formula & symmetry & case & theory & remark & result \\
\hline
Ta5B6/Si(100) stack, with Ga segregated at the interface & - & - & ML-r2SCAN with HSE06 band edges & this method failed a lab check & n-SBH 0.55 eV \\
tetragonal Ba2AlThTe4 & I4/mmm & - & ML-r2SCAN+rVV10 & - & formation enthalpy -1.40 eV per atom \\
hexagonal Mg4GeC3 & P63/mmc & - & ML-r2SCAN meta-GGA & - & bulk modulus K 102 GPa \\
PbF2(110)/cubic SrZrO3(110) stack & - & - & ML-r2SCAN+rVV10 & this method failed a lab check & W_sep 1.48 J/m² \\
(001)-oriented tetragonal Sm5Ir2Tl surface & I4/mcm & - & ML-r2SCAN meta-GGA & - & surface energy per unit area 0.81 J/m² \\
orthorhombic CaGd2O4 & Pnma & - & ML-r2SCAN+U, with HSE06's ε∞ & - & static k value 26.9 \\
amorphous SiO2–HfO2 dielectric stack whose Ca–Lu–O interlayer contains 10.9×10¹⁴ cations per square centimetre (50% Ca and 50% Lu) & - & - & ML-r2SCAN meta-GGA & a learned potential made the glass; this method failed a lab check; the HfO2 is largely crystalline & V_th shift -0.593 V \\
amorphous Si–Sb–Te–Se (22 at.% Si, 5 at.% Sb, 53 at.% Te and 20 at.% Se) & - & - & an ML model of a learned potential & - & mass density 4.40 g/cc \\
triclinic Li2Ta2Pd3Se10 & P-1 & - & ML-r2SCAN meta-GGA & - & estimated E_g 0.63 eV \\
(210)-oriented orthorhombic TmGaO3 surface & Pnma & - & ML-r2SCAN meta-GGA & 4f levels left out & IP 6.66 eV \\
(10-10)-oriented hexagonal Ba2AgAsTe surface & P63/mmc & - & an ML model of the study of adsorption in HSE06 (starting from r2SCAN+rVV10's structures) & - & ΔE_H* (HSE06) 0.30 eV \\
MgIn2GeO6 & R3 & - & ML-r2SCAN meta-GGA & - & average electron effective mass 0.266 m0 \\
orthorhombic Hf5Al3C & Amm2 & - & ML-r2SCAN meta-GGA & - & plasma frequency 3.04 eV \\
monoclinic Mg22Ti7CdO37 & C2/m & - & ML-HSE06 hybrid DFT & - & estimated E_g 4.60 eV \\
amorphous Si87Zr7P6 oxide & - & - & ML-r2SCAN+rVV10 & a learned potential made the glass & formation energy per atom (E_form) -2.97 eV per atom \\
hexagonal Ca2HfB6 & P6/mmm & - & ML-DFT (PBEsol) & - & room-temperature resistivity 16.3 uOhm cm \\
triclinic WCr2Pd3(PO4)6 & P1 & - & ML-HSE06 hybrid DFT & - & estimated E_g 1.45 eV \\
MgGaH5 & C2221 & - & ML-r2SCAN meta-GGA & - & estimated E_g 4.04 eV \\
orthorhombic BiRuO4 & Pbcn & - & ML-r2SCAN meta-GGA & - & effective mass of a hole (m*_h) 1.52 m0 \\
tetragonal ordered Si1.5Ge1.5Ni2B2 & I4/mmm & neutral Vac_Ge, Ge-rich chemical potentials & ML-r2SCAN meta-GGA & - & E_f 0.65 eV \\
hexagonal Hf6NiSi2 & P-62m & - & ML-r2SCAN meta-GGA & - & G-modulus 79 GPa \\
CdSn in contact with amorphous HfO2 & - & - & ML-r2SCAN meta-GGA & a learned potential made the glass & unrelaxed work of separation 0.48 J/m² \\
cubic NiSc2S4 & Fd-3m & neutral Vac_Ni, Ni-rich chemical potentials & ML-r2SCAN meta-GGA & - & E_f 1.49 eV \\
amorphous Zn0.56Sn0.33Ga0.11Ox & - & - & ML-r2SCAN+rVV10 & a learned potential made the glass & formation energy per atom (E_form) -1.70 eV per atom \\